{"formula": "Fr2Cs6Na4YRh3Cl24", "sg": "Imm2", "xc": "ML-r2SCAN+rVV10", "mean electron mass [m_e]": 2.48}
{"formula": "Ga3Cr8Ti5Te8", "sg": "P3m1", "xc": "ML-r2SCAN", "shear modulus [GPa]": 35.9}
{"formula": "YNi5/AlGaN2 (10-10) stack", "xc": "ML-r2SCAN with HSE06 band edges", "remark": "this method failed a lab check", "electron barrier [eV]": 2.12}
{"formula": "Pt solute in Rh at 850 K", "xc": "ML-r2SCAN", "free energy of segregation to grain boundaries [eV]": -0.21}